compound; symmetry; case; theory; remark; result
(0 0 1)-oriented Hf5MnRh4 surface; No. 123; -; ML-r2SCAN meta-GGA; -; surface energy 2.10 J/m²
KMgAlF6; No. 74; -; an ML model of an optimally tuned hybrid with spin-orbit coupling; -; predicted band gap 11.26 eV
AmBi2Cu2O4Te2; No. 139; -; ML-r2SCAN+rVV10; -; predicted band gap 0.00 eV
junction between AlAs0.9375P0.0625 and AlAs0.875P0.125, pseudomorphic on GaAs(001); -; -; ML-HSE06 + spin-orbit coupling; this method failed a lab check; hole barrier from the first layer into the second 0.03 eV
Li8N2Se; No. 109; N-site S (S(N)); ML-r2SCAN with HSE06 band edges; further charges may be stable; transition level above valence band (+1/0) 3.09 eV
C7H5Cl5OTi; No. 2; -; ML-r2SCAN+rVV10; -; electron effective mass 15.0 electron masses
CsCa3SiAs; No. 129; -; ML-r2SCAN meta-GGA; -; mean lattice thermal conductivity with one isotope of each element at 300 K by the Boltzmann equation in r2SCAN 1.99 W/(m K)
Rb3Cd3OsTi8; No. 166; -; ML-HSE06 hybrid DFT; -; predicted band gap 0.00 eV
Y5Pd6; Cmmm; -; ML-r2SCAN meta-GGA; -; bulk modulus 92 GPa
CuAg2In4; C2/m; -; ML-r2SCAN meta-GGA; -; plasma frequency 7.04 eV
tin (100) (I4_1/amd) deposited on titanium nitride (100) (Fm-3m); -; -; ML-r2SCAN+rVV10; this method failed a lab check; work of separation 0.95 J/m²
Zn3Cr2Ge3Pd4; Immm; (010) surface; ML-r2SCAN meta-GGA; -; adsorption energy of H by r2SCAN -0.13 eV